Within ML-r²SCAN+rVV10, C10H14MnO9 [P-1] is found to have a CBM effective mass of 6 m_0.
Ba2YAlZnS6 [P21/m] was studied in ML-r²SCAN+rVV10, where its CBM effective mass equals 0.6 m_0.
Within ML-r2SCAN, SrNbF7 [Pa-3] is found to have a CBM effective mass of 22 m_0.
Within ML-r²SCAN+rVV10, NH4ZnF3 [P-4m2] is found to have a CBM effective mass of 0.5 m_0.